C₂₀H₁₄F₂O₃ (space group P1̄)
functional: ML-r2SCAN+rVV10
valence-band hole effective mass: 10.8 m_0

Mg₈Be₄BiP₇Se₂₄ (space group Fd3̄m)
functional: ML-r2SCAN+rVV10
valence-band hole effective mass: 1.87 m_0

C₁₈H₁₇ClO₂S (space group P1̄)
functional: ML-r2SCAN+rVV10
valence-band hole effective mass: 10.6 m_0

Ga4Se3S (space group P63mc)
functional: ML-r2SCAN+rVV10, averaged at 300 K
average effective mass of holes: 0.42 m_0

Lu₂O₂(O₂) (space group P2₁/c)
functional: ML-r2SCAN, averaged at 300 K, over all directions
average effective mass of holes: 2.12 m_0

MnBeAl₂GeTe₃ (space group Pc)
functional: ML-HSE06 with spin-orbit coupling where it matters, averaged at 300 K, over all directions
⟨m_h*⟩ (HSE06): 0.60 m_0

BaMo2O4(PO4)2 (space group P21/c)
functional: ML-r²SCAN
valence-band hole effective mass: 10.2 m_0

RbNiAsO4 (space group R-3)
functional: ML-r2SCAN+U
valence-band hole effective mass: 13.0 m_0

Ca2As3PF24 (space group P21)
functional: ML-r²SCAN
valence-band hole effective mass: 39 m_0

NaGeSi2BO8 (space group P21)
functional: ML-r2SCAN+rVV10
valence-band hole effective mass: 11.3 m_0

LiNbIrAl (space group C2/m)
functional: ML-r²SCAN
valence-band hole effective mass: 0.46 m_0

CsNaThCl₆ (space group P3̄1c)
functional: ML-r2SCAN+rVV10
valence-band hole effective mass: 17.4 m_0

Cu₂TiSe₃ (space group C2/m)
functional: ML-r²SCAN
valence-band hole effective mass: 0.71 m_0

TeO₂(HAsO₄)·H₂O (space group P2₁/m)
functional: ML-r2SCAN+rVV10
valence-band hole effective mass: 5.6 m_0

TlYP₂Se₆ (space group P2₁)
functional: ML-r2SCAN+rVV10
valence-band hole effective mass: 1.10 m_0

Ca₂SeO (space group R3̄m)
functional: ML-r²SCAN
valence-band hole effective mass: 0.87 m_0